Output of a DFT surrogate for known or invented materials (not simulated directly).

| Compound | Symmetry | System | Method | Remark | Result |
|---|---|---|---|---|---|
| amorphous ZrO2 with an InRu metal gate | - | - | ML-r2SCAN meta-GGA | a learned potential made the glass; this method failed a lab check | effective work function 3.97 eV |
| Ni3 O12 Y4 Zn1 | P-1 | - | ML-r2SCAN+U | - | bulk modulus 184 GPa |
| glassy Ta17Hf8.2Lu6.3O68.5 | - | - | ML-r2SCAN meta-GGA | a learned potential made the glass | static dielectric constant 17.5 |
| As5 Cr3 O30 Sn5 V2 | P2_1 | - | ML-r2SCAN+U | - | mean electron effective mass 5.1 electron masses |
| Ca1 Hf1 N2(10-10) surface | P6_3mc | - | ML-r2SCAN+rVV10 | - | ionization potential 3.33 eV |
| O8 Sb1 Sn2 | C2/m | - | ML-r2SCAN+rVV10 | - | mean electron effective mass 1.98 electron masses |
| YHfTaN4 | P21/c | (102) surface | ML-r2SCAN meta-GGA | - | ionization potential 4.14 eV |
| Al0.6875Ga0.3125As0.125P0.875/Zn0.125Mg0.875S0.0625Se0.9375 heterojunction, (001) orientation, at the in-plane lattice constant of InP | - | - | ML-HSE06 + SOC | this method failed a lab check | electron barrier from the first layer into the second 0.47 eV |
| InAlAs (In fraction 0.625)/InP heterojunction, (001) orientation, at the in-plane lattice constant of In0.75Al0.25As | - | - | ML-HSE06 + SOC | this method failed a lab check | hole barrier from the first layer into the second 0.19 eV |
| Ag1 Rh5 Sn2(201) surface | Pbam | - | ML-RPBE | - | adsorption energy of H by RPBE -0.55 eV |
| GaAsSb (Sb fraction 0.375)/InGaAs (In fraction 0.875) heterojunction, (001) orientation, at the in-plane lattice constant of GaAs | - | - | ML-HSE06 + SOC | this method failed a lab check | hole barrier from the first layer into the second 0.23 eV |
| Al7 B1 N8 | Cm | interstitial Cl atom | an ML model of the study of a defect (r2SCAN, against HSE06's band edges) | further charges may be stable | defect's formation energy in mid-gap, under the growth that favours it 5.85 eV |